| Crystal | Space group | System | Method | Ionization potential [eV] |
|---|---|---|---|---|
| Cd₃Cr₉S₁₅Te | Pm | (100) face | ML-r2SCAN meta-GGA | 5.18 |
| Cs₃Cu₂LiSTe₂ | Cmcm | (010) face | ML-r2SCAN meta-GGA | 2.93 |
| Cd₃LaS₅ | P2₁/c | (101) face | ML-r2SCAN+rVV10 | 5.60 |
| Ba₃SnTe₄ | R3̄m | (0001) face | ML-r2SCAN meta-GGA | 5.18 |
| GdO₆TaTi | P2₁/c | (010) face | ML-r2SCAN meta-GGA | 7.32 |
| Mg₄NiO₉Ra₄ | C2/m | (801̄) face | ML-r2SCAN meta-GGA | 2.84 |
| Cd₄I₃Mg₅SbTe₆ | Fmm2 | (100) face | ML-r2SCAN+rVV10 | 5.53 |
| Cs₄Ge₈Sn | P1 | (010) face | ML-r2SCAN meta-GGA | 3.08 |